Output of a DFT surrogate for materials that may not exist

We ran ML-DFT-HSE06 on monoclinic Na3Ca2UTe6 in C2/m and found that its estimated bandgap is 1.5 eV.
When barium palladium titanium oxide (Ba$_4$PdTi$_2$O$_{10}$) in No. 64 is calculated with ML-DFT-r2SCAN, the valence-band hole effective mass is 5 mₑ.
We ran ML-DFT-r2SCAN on a Fe$_2$ZrCP(100) slab in No. 63 and found that its specific surface energy is 2.2 J/m².
When CsCl-type PrHg(100)/tetragonal AgIn$_5$Se$_8$(001) is calculated with ML-r2SCAN+rVV10 with HSE06 band edges (remark: this method failed a lab check; 4f levels left out), the Schottky barrier to the conduction band is 0.5 eV.
When the (111) facet of Fe-Al compound Fe$_3$Al$_{10}$ in No. 229 is calculated with ML-DFT-r2SCAN, the WF is 4.2 eV.
We ran ML-DFT-r2SCAN on amorphous Ga61Mg24Sn15 oxide (remark: a learned potential made the glass) and found that its total dielectric constant (electronic + ionic) is 12.
We ran ML-DFT-r2SCAN on the Ru$_3$Ti/a-Al$_2$O$_3$ interface, with 4.5 interfacial O atoms per nm² (remark: a learned potential made the glass) and found that its ideal work of separation with unrelaxed surfaces is 2.5 J/m².
We ran ML-DFT-r2SCAN on the (001) facet of zinc zirconium niobium oxide (ZnZrNb$_2$O$_8$) in No. 15 and found that its valence band maximum below the vacuum level is 7.7 eV.